Estimated by a model fitted to DFT

[ML-HSE06] zinc-blende GaAs, nearest-neighbour pair of Na at an interstitial site and substitutional Be on the Ga site: charge-neutral pair binding energy = 1.69 eV
[ML-HSE06] wurtzite BeO (P63mc), complex of C on the Be site and Sc in place of one Be atom (remark: shallow levels aren't counted): -3/-5 transition level relative to the CBM (downward) = 0.38 eV